ML-r²SCAN predicts that MgSc$_2$ZrO$_6$ [#146] has a hole mass of 4.4 m_e.
ML-r²SCAN gives Sr2PbSnO6 [Pmn21] a hole mass of 2.22 m_e.
ML-r²SCAN+rVV10 gives PuCl3 [C2/m] a hole mass of 22.6 m_e.
ML-r²SCAN+U predicts that Li$_2$FeO$_2$ [#12] has a hole mass of 10.0 m_e.